At the ML-r2SCAN with spin–orbit coupling level, Gd<sub>3</sub>SiO<sub>5</sub>N in Cmc2<sub>1</sub> shows a conduction band spin-splitting energy of 0 meV.
According to ML-r2SCAN with spin–orbit coupling, Ba2BeMoO6 in Fm-3m has a conduction band spin-splitting energy of 0 meV.
According to ML-r2SCAN with spin–orbit coupling, Rb4HCl3 in Cmmm has a conduction band spin-splitting energy of 0 meV.
According to ML-r2SCAN with spin–orbit coupling, NiK<sub>2</sub>HF<sub>3</sub> in Immm has a conduction band spin-splitting energy of 0 meV.
At the ML-r2SCAN with spin–orbit coupling level, ZnSr<sub>2</sub>P<sub>2</sub> in Cmc2<sub>1</sub> shows a conduction band spin-splitting energy of 0 meV.
At the ML-r2SCAN with spin–orbit coupling level, HgCa<sub>2</sub>BaS<sub>4</sub> in I-4 shows a conduction band spin-splitting energy of 0 meV.
At the ML-r2SCAN with spin–orbit coupling level, Fe<sub>2</sub>BiGdO<sub>6</sub> in P2<sub>1</sub>/m shows a conduction band spin-splitting energy of 0 meV.
At the ML-r2SCAN with spin–orbit coupling level, InScTl<sub>2</sub>Br<sub>6</sub> in R-3 shows a conduction band spin-splitting energy of 0 meV.